Compound & Symmetry & Method & Result \\
\hline
LaAg$_5$ & P6/mmm & ML-r²SCAN & plasma frequency 4.88 eV \\
IrMnSi$_2$ & P4mm & ML-r²SCAN & plasma frequency 2.64 eV \\
ordered CuGa$_{0.5}$Al$_{1.5}$ & P-3m1 & ML-r²SCAN, from the Fermi surface & mean plasma frequency 7.68 eV \\
La3GaN & Pm-3m & ML-r²SCAN & plasma frequency 3.27 eV \\